Machine-learning estimates, not calculations

ML-r²SCAN+rVV10 run on hexagonal YGa2 (11-20)/monoclinic Nb2Se3 (10-1) interface finished: work of separation = 0.85 J/m²
ML-r²SCAN+rVV10 run on R-3c GaF3(0001) on P63/mmc LaSeF(0001) finished: work of separation = 1.49 J/m²
ML-r²SCAN+rVV10 run on CrB-type NiB (010)/tetragonal MgH2 (100) interface (remark: this method failed a lab check: work of separation) finished: work of separation = 1.77 J/m²
ML-r²SCAN+rVV10 run on cubic CaO (100)/orthorhombic Rh2O3 (100) interface finished: work of separation = 1.19 J/m²
ML-r²SCAN+rVV10 run on cubic HfPdSn (110)/tetragonal ZrO2 (001) interface finished: work of separation = 1.72 J/m²
ML-r²SCAN+rVV10 run on fcc Th (100)/rutile RuO2 (101) interface finished: work of separation = 5.52 J/m²
ML-r²SCAN+rVV10 run on Im-3m W(111) on P4/nmm BiOI(001) (remark: this method failed a lab check: work of separation) finished: work of separation = 0.86 J/m²
ML-r²SCAN+rVV10 run on orthorhombic Ta3N5 (001)/spinel MgSc2S4 (110) interface finished: work of separation = 1.05 J/m²
ML-r²SCAN+rVV10 run on orthorhombic SrSnO3 (001)/orthorhombic LaGaO3 (100) interface finished: work of separation = 3.06 J/m²
ML-r²SCAN+rVV10 run on Pbcn Rh2O3(001) on F-43m SiC(110) finished: work of separation = 4.27 J/m²
ML-r²SCAN+rVV10 run on hexagonal MoC (10-11)/cubic BaF2 (111) interface (remark: this method failed a lab check: work of separation) finished: work of separation = 1.05 J/m²
ML-r²SCAN+rVV10 run on bcc Nb (111)/TaN (10-10) (P-62m) interface finished: work of separation = 4.86 J/m²
ML-r²SCAN+rVV10 run on cubic ZrMo2 (111)/tetragonal CoPt (100) interface finished: work of separation = 5.06 J/m²
ML-r²SCAN+rVV10 run on rhombohedral NiTiO3 (0001)/rhombohedral Sb2Te3 (0001) interface finished: work of separation = 0.65 J/m²
ML-r²SCAN+rVV10 run on ilmenite-type CaSnO3 (01-12)/zircon-type TaBO4 (110) interface finished: work of separation = 1.14 J/m²
ML-r²SCAN+rVV10 run on zinc-blende AlSb (110)/orthorhombic RuSb2 (010) interface finished: work of separation = 1.38 J/m²
ML-r²SCAN+rVV10 run on tetragonal BaNb4O6 (001)/cubic HoTl (100) interface finished: work of separation = 2.72 J/m²
ML-r²SCAN+rVV10 run on R-3m Sb(0001) on Fd-3m LaRh2(100) finished: work of separation = 2.23 J/m²
ML-r²SCAN+rVV10 run on fcc Pt (111)/CdSb-type ZnAs (010) interface (remark: this method failed a lab check: work of separation) finished: work of separation = 2.71 J/m²
ML-r²SCAN+rVV10 run on perovskite Ti3AlC (110)/cubic LiZn (100) interface finished: work of separation = 2.81 J/m²
ML-r²SCAN+rVV10 run on P42/mnm ZnSb2O6(101) on P31c Ge3N4(10-10) finished: work of separation = 1.27 J/m²
ML-r²SCAN+rVV10 run on cubic ZrMo2 (110)/C15 LuIr2 (110) interface finished: work of separation = 6.2 J/m²
ML-r²SCAN+rVV10 run on β′-TaRu (101)/orthorhombic ScGe2 (010) interface finished: work of separation = 3.93 J/m²
ML-r²SCAN+rVV10 run on cubic Ca (100)/tetragonal TiAlN2 (001) [rock salt (100)] interface finished: work of separation = 0.87 J/m²